# Machine-learning estimates for possibly hypothetical materials (not first-principles results)

When ZnBeSiO4 (R3c) is calculated with ML-DFT (r2SCAN), the static εr is 6.1. We ran ML-r2SCAN+rVV10 with HSE06 band edges on the orthorhombic InS(101)/cubic Cs₂SnCl₆(111) interface and found that its valence-band offset (InS minus Cs₂SnCl₆) is 2.9 eV. When a crystalline ReZr gate electrode on a-HfO₂, with 4.5 interfacial O atoms per nm² is calculated with ML-DFT (r2SCAN) (remark: a learned potential made the glass), the W_sep (unrelaxed) is 3.8 J/m2. When La₆Cu₃Sn₂Ge (F4̄3m) is calculated with ML-DFT (r2SCAN), the estimated VBM–CBM gap is 0.0 eV. When CaMg6Pd9 (F222) is calculated with ML-DFT (r2SCAN), the B0 is 100 GPa. We ran ML-r2SCANh on ordered Ca₃Mg₁.₅Zn₁.₅Si₃P₈ (I4̄) and found that its static εr is 16. When the K/Ge(110) contact is calculated with ML-r2SCAN with HSE06 band edges (remark: this method failed a lab check), the φBn is 0.7 eV. We ran ML-DFT (r2SCAN) on Ba₂Fe₄AlSi₃ (P4mm) and found that its ħω_p is 1.7 eV. We ran ML-DFT (r2SCAN) on In₂Fe₃O₆N (I4̄) (temperature: 300) and found that its average lattice thermal conductivity κL at 300 K without isotope scattering (Boltzmann transport equation, r2SCAN) is 14 W/m-K. We ran ML-DFT (r2SCAN) on Zr3TaAlV8Zn8 (Cm) and found that its estimated VBM–CBM gap is 0.0 eV. When K on AlGaAs2(001) is calculated with ML-DFT (r2SCAN), the specific interface energy γi is -0.2 J/m2. We ran ML-DFT (r2SCAN) on a neutral vacancy on the palladium sublattice in Y₃PdIn₅ (P6̄2m) (at the Pd-rich extreme) and found that its formation enthalpy is 2.2 eV.